Crystal	Functional	Areal energy density of the interface [J m-2]
interface between MgY and In$_{2}$AsP(110)	ML-r2SCAN	-2.3
interface between ZrB$_{12}$ and ZnSe(001)	ML-r2SCAN	1.5
TiIr3 on InGaAs2(001)	ML-r2SCAN	0.9
Mo3Si on GaP(001)	ML-r2SCAN	1.3
interface between ScSi and BP(001)	ML-r2SCAN	0.7
interface between BePd and AlGaN$_{2}$(0001)	ML-r2SCAN	0.7
interface between HfSi$_{2}$ and Ga$_{2}$AsP(110)	ML-r2SCAN	0.7
interface between GdB$_{2}$ and In$_{2}$AsP(110)	ML-r2SCAN	0.0
ScB12 on AlSb(001)	ML-r2SCAN	1.3
Pt5Ga3 on CdSe(0001)	ML-r2SCAN	0.8
interface between Ni$_{2}$Si and AlAs(110)	ML-r2SCAN	1.5
interface between Sc$_{3}$RuC$_{4}$ and InGaAs$_{2}$(110)	ML-r2SCAN	-0.1